Surrogate-model predictions for known or invented materials

orthorhombic NiO₅Ti₂ (space group Cmcm)
functional: ML-r²SCAN
clamped-ion permittivity ε_∞ computed with the r2SCAN functional: 5.6

monoclinic BeCaP₃Si₂ (space group C2/c)
functional: ML-r²SCAN
clamped-ion permittivity ε_∞ computed with the r2SCAN functional: 9